# Output of a DFT surrogate for possibly hypothetical materials (not first-principles results)

ML-r2SCAN with HSE06 band edges gives Al on Cu's site in Al2Cu2TeS2O (P4/mmm) (in the growth that favours it most) (remark: further charges may be stable) an E_form (EF at midgap) of 3.2 eV. ML-r2SCAN+rVV10 predicts that Ti6ZrAlGdBa7O24 (R3m, no. 160) (temperature: 300) has a κL (avg., isotopically pure, 300 K, r2SCAN-BTE) of 3.0 W/m·K. ML-DFT (r2SCAN) gives CuMg2As2O8(011) surface (P-1, no. 2) (from the bulk band edges) an IP of 7.2 eV. ML-hybrid DFT (HSE06) predicts that Ca3Y3AgS8 (R-3m) has a predicted energy band gap of 2.2 eV. ML-DFT (r2SCAN) gives GaMg13Te7Se7(10-17) surface (R3, no. 146) a surface formation energy of 0.5 J m⁻². ML-DFT (r2SCAN) gives a dilute Ni solute in Zr (Im-3m) an E_sol relative to the pure solute element of 0.3 eV. ML-r2SCAN with HSE06's shift gives amorphous hafnium-tellurium-selenium (6 at.% Hf, 75 at.% Te and 19 at.% Se) (remark: a learned potential made the glass; this method failed a lab check) a predicted optical band gap (Tauc) of 0.6 eV. ML-r2SCAN+rVV10 with HSE06 band edges gives Fm-3m yttrium phosphide (100) deposited on P-3m1 Sm2O2Se(01-11) (remark: this method failed a lab check; 4f levels left out) a Schottky barrier Φn of 1.4 eV.